Surrogate-model predictions

{"formula": "AlF3(01-12) on top of FeSe2(010)", "xc": "ML-predicted r2SCAN+rVV10", "work of separation [J/m²]": 0.65}
{"formula": "Mg(0001) on top of PdCu3(111)", "xc": "ML-predicted r2SCAN+rVV10", "work of separation [J/m²]": 2.61}
{"formula": "P4/mmm MnIr(110) on Fm-3m Ar(111)", "xc": "ML-predicted r2SCAN+rVV10", "remark": "this method failed a lab check: work of separation", "work of separation [J/m²]": 0.24}
{"formula": "Ag(110) on top of Zr5Al3C(0001)", "xc": "ML-predicted r2SCAN+rVV10", "work of separation [J/m²]": 2.61}